ML estimates

ML-HSE06 + spin-orbit coupling run on In₀.₅₆₂₅Ga₀.₄₃₇₅As₀.₀₆₂₅P₀.₉₃₇₅/AlGaAs (Al content 25%) interface, pseudomorphic on GaAs(001) (remark: this method failed a lab check) finished: hole barrier from In₀.₅₆₂₅Ga₀.₄₃₇₅As₀.₀₆₂₅P₀.₉₃₇₅ into Al₀.₂₅Ga₀.₇₅As = -0.25 eV
ML-r2SCAN+rVV10 with HSE06 band edges run on I4/mcm KN₃ (100)/Pnma BaCeO₃ (001) heterointerface finished: hole barrier from KN₃ into BaCeO₃ = -0.27 eV
ML-r2SCAN run on 3C-SiC (110)–CaSi interface finished: interfacial energy γ = 1.97 J/m2
ML-r2SCAN+rVV10 run on lithium calcium protactinium oxide LiCaPaO₄ (space group Imma) finished: hole effective mass = 2.44 mₑ
ML-r2SCAN run on Mg₂AuZn₃ intermetallic (space group Fmmm) finished: formation energy per atom = -0.25 eV atom⁻¹
an ML model of the study of a defect (r2SCAN, against HSE06's band edges) run on indium gallium oxide InGa₃O₆ (space group P-1), interstitial chlorine (remark: further charges may be stable) finished: defect formation energy E_f (E_F at midgap, most favorable chemical potentials) = 4.45 eV
ML-r2SCAN run on hafnium titanium platinum antimonide Hf₂TiPt₄Sb₄ (space group I-42m) (remark: without LO-TO splitting) finished: maximum zone-center phonon frequency (no LO-TO splitting) = 243 cm⁻¹
ML-r2SCAN run on MgSrO2 (space group I-42d) finished: shear modulus = 31.8 GPa
ML-r2SCAN run on TlH₂AsO₃ (space group Pna2₁) finished: bulk modulus B = 13.3 GPa
ML-r2SCAN+rVV10 run on amorphous Si₀.₇₄La₀.₂₁B₀.₀₅O₀.₅₉₂N₀.₈₅₂ (remark: a learned potential made the glass) finished: E = 129 GPa
ML-r2SCAN run on La₂Pt₂Sn intermetallic (space group P4/mbm), (100) face finished: electron work function = 3.56 eV
ML-HSE06 run on CuInSeS (space group Cc), fluorine-for-selenium substitution (remark: further charges may be stable) finished: ε(+/0) − E_v = 1.00 eV
ML-r2SCAN with HSE06 band edges run on Ca₃BN₃ (space group P4/mmm), boron self-interstitial, at the allowed chemical potentials that minimize its formation energy (remark: further charges may be stable) finished: energy of defect formation with the Fermi level at the gap centre = 0.74 eV
ML-r2SCAN with HSE06 band edges run on O-terminated diamond (001)–Ta₂B interface (remark: this method failed a lab check) finished: E_c − E_F at the interface = 3.12 eV
ML-r2SCAN run on PdPSb (space group P21/c) finished: estimated VBM–CBM gap = 0.00 eV
ML-r2SCAN+rVV10 run on Y₂I₂Br₃Cl (space group P3m1) finished: formation energy per atom = -2.04 eV atom⁻¹
ML-r2SCAN+rVV10 with HSE06 band edges run on Pnnm CaBr₂ (110)/P6₃mc ZnS (0001)A [4H polytype] heterointerface, lattice match 2 finished: hole barrier from CaBr₂ into ZnS = -0.73 eV
ML-r2SCAN with HSE06 band edges run on Si (111)–RuZn₃ interface, with O segregated at the interface (remark: this method failed a lab check) finished: E_c − E_F at the interface = 0.58 eV
ML-r2SCAN run on NaRaY(BO3)2 (space group R-3) finished: high-frequency dielectric constant ε_∞ = 3.04
ML-r2SCAN+rVV10 run on amorphous Zr₀.₆₅Hf₀.₃₅O₀.₁₂₄N₁.₂₅₁ (remark: a learned potential made the glass) finished: E = 162 GPa
an ML model of the study of a defect (r2SCAN, against HSE06's band edges) run on Ba2IrNbO6 (space group Fm-3m), Br on Ba's site (remark: further charges may be stable) finished: defect formation energy E_f (E_F at midgap, most favorable chemical potentials) = 3.26 eV
ML-r2SCAN+rVV10 run on rubidium sodium bismuth arsenide Rb₂NaBiAs₂ (space group Ibam) finished: m_e* = 0.58 mₑ
ML-LDA run on strontium zinc germanide SrZnGe (space group P6₃/mmc) finished: shear modulus = 41.5 GPa
ML-r2SCAN+rVV10 with HSE06 band edges run on R-3 SbI₃ (10-11) covered by I4/mmm Pt₂Si (112) (remark: this method failed a lab check) finished: E_c − E_F at the interface = 0.99 eV
ML-r2SCAN run on Sc₂TcAg intermetallic (space group I-4), neutral silver monovacancy, at the Ag-rich extreme finished: defect formation energy = 0.96 eV
ML-r2SCAN+rVV10 run on Pt2Te (space group P-3m1), (0001) surface finished: electron work function = 4.46 eV
ML-HSE06 run on MgZn2CdTe4 (space group I-42m), (001) surface, from the bulk band edges finished: IP = 5.73 eV
ML-r2SCAN with HSE06 band edges run on Si (110)–RhO₂ interface, with Mo segregated at the interface (remark: this method failed a lab check) finished: E_c − E_F at the interface = 0.56 eV
ML-r2SCAN+rVV10 run on amorphous Si63Zr37 oxynitride with 28% N (remark: a learned potential made the glass) finished: formation energy E_f = -2.60 eV atom⁻¹
ML-r2SCAN+rVV10 with HSE06 band edges run on RuAl (110)/LiGaO₂ (100) (β-NaFeO2 structure) interface finished: E_c − E_F at the interface = 1.55 eV
ML-r2SCAN run on silver gold oxide Ag₃AuO₃ (space group P4₂/mnm), temp. 300 K finished: κ_L (isotopically pure) = 1.86 W m-1 K-1
ML-r2SCAN+rVV10 with HSE06 band edges run on Ba3MgZn3CdS8 (space group C2/m), interstitial S, in the growth that favours it most (remark: further charges may be stable) finished: energy of defect formation with the Fermi level at the gap centre = 1.09 eV